Rough figures, taken from calculations and perturbed at random.

With approximate r²SCAN+rVV10 with HSE06 band edges, the hole barrier from the lower sheet into the upper for SnS/BiTeI bilayer (remark: unreliable, as it has next to no gap; this method failed a lab check: barrier for holes) is -1.01 eV.
Evaluating the hole barrier from the lower sheet into the upper for GaS/GaTe bilayer (remark: this method failed a lab check: barrier for holes) with approximate r²SCAN+rVV10 with HSE06 band edges gives about 1.62 eV.
We report the approximate r²SCAN+rVV10 with HSE06 band edges hole barrier from the lower sheet into the upper for W0.75Mo0.25Te2/PtS2 bilayer (remark: this method failed a lab check: barrier for holes) as about -2.2 eV.
The value we adopt for the approximate r²SCAN+rVV10 with HSE06 band edges hole barrier from the lower sheet into the upper of WS2 on SnSe (remark: this method failed a lab check: barrier for holes) is 0.96 eV.
What does approximate r²SCAN+rVV10 with HSE06 band edges give for the hole barrier from the lower sheet into the upper of HfSeS on MoSe2 (remark: this method failed a lab check: barrier for holes)? about 0.93 eV.
This section concerns MoSi2N4/BiI3 bilayer (remark: this method failed a lab check: barrier for holes), whose hole barrier from the lower sheet into the upper in approximate r²SCAN+rVV10 with HSE06 band edges is about -0.85 eV.
The entry for HfS2/MgAl2Se4 bilayer (remark: this method failed a lab check: barrier for holes) records the approximate r²SCAN+rVV10 with HSE06 band edges hole barrier from the lower sheet into the upper as about 1.69 eV.
For the hole barrier from the lower sheet into the upper for PtTeS/HfS2 bilayer (remark: this method failed a lab check: barrier for holes), the approximate r²SCAN+rVV10 with HSE06 band edges value is -0.2 eV.
Within approximate r²SCAN+rVV10 with HSE06 band edges, the hole barrier from the lower sheet into the upper for ZrSe2 on PtSeTe (remark: unreliable, as it has next to no gap; this method failed a lab check: barrier for holes) comes to about 1.2 eV.
This section concerns ZrS3/PtTeSe bilayer (remark: this method failed a lab check: barrier for holes), whose hole barrier from the lower sheet into the upper in approximate r²SCAN+rVV10 with HSE06 band edges is about 0.97 eV.
